Rough figures, taken from calculations and perturbed at random

HfZrO$_{4}$ (hafnium zirconate) in Pc, Si–vacancy complex (Si$_{Hf}$–V$_{Zr}$), long-range-ordered alloy / approximate HSE06 (remark: the host may rearrange around Si_Hf–v_Zr(-1); Si_Hf–v_Zr(-4) may not be converged; Si_Hf–v_Zr can rearrange into a lower defect) / transition level above valence band (-1/-4): 1.44 eV